Surrogate-model predictions

P-3m1 Ti2O(01-11) on Im-3m Fe(110)
functional: ML-r2SCAN+rVV10
work of separation: 4.16 J m⁻²

Gd2BiO2(103) (I4/mmm) grown on TiTc(111) (Pm-3m)
functional: ML-r2SCAN+rVV10
work of separation: 2.56 J m⁻²

P-4m2 InGaSb2(100) [zincblende (110)] on P63mc CuI(10-10)
functional: ML-r2SCAN+rVV10
work of separation: 0.23 J m⁻²

ZrC(100) (Fm-3m) grown on TiW(111) (Fd-3m) [bcc (111)]
functional: ML-r2SCAN+rVV10
work of separation: 3.23 J m⁻²

Pt(111) (Fm-3m) grown on UO3(100) (Pm-3m)
functional: ML-r2SCAN+rVV10
remark: this method failed a lab check: work of separation
work of separation: 0.99 J m⁻²

Nb2Se3(10-1) (P21/m) grown on AlF3(11-20) (R-3c)
functional: ML-r2SCAN+rVV10
remark: this method failed a lab check: work of separation
work of separation: 0.44 J m⁻²

Pd7Se4(010) (P21212) grown on WN(10-10) (P-6m2)
functional: ML-r2SCAN+rVV10
work of separation: 1.39 J m⁻²

Al(001)/ζ-Fe2N-type Mo2C(111)
functional: ML-r2SCAN+rVV10
remark: this method has passed no lab check, and failed one on pairs that react
work of separation: 3.46 J m⁻²

Cu(111) (Fm-3m) grown on GeO2(100) (P42/mnm)
functional: ML-r2SCAN+rVV10
remark: this method failed a lab check: work of separation
work of separation: 0.69 J m⁻²

TaSb2(10-1) (C2/m) grown on La10Si8O3(10-10) (P6/mmm)
functional: ML-r2SCAN+rVV10
work of separation: 1.68 J m⁻²

SrTl(111) (Pm-3m) grown on Ag(110) (Fm-3m)
functional: ML-r2SCAN+rVV10
work of separation: 1.64 J m⁻²

Y2BiO2(001) (I4/mmm) grown on NbN(10-10) (P-6m2)
functional: ML-r2SCAN+rVV10
work of separation: 2.87 J m⁻²

Pd3Sn(111) (Pm-3m) grown on Ni3Si(110) (Pm-3m)
functional: ML-r2SCAN+rVV10
work of separation: 3.66 J m⁻²

P6/mmm VB2(10-12) on P63/mmc Co(10-10)
functional: ML-r2SCAN+rVV10
work of separation: 4.05 J m⁻²

V3B4(110) (Immm) grown on TiN(100) (Fm-3m)
functional: ML-r2SCAN+rVV10
work of separation: 3.77 J m⁻²

NbIr3(100) (Pm-3m) grown on VIr3(110) (Pm-3m)
functional: ML-r2SCAN+rVV10
work of separation: 6.11 J m⁻²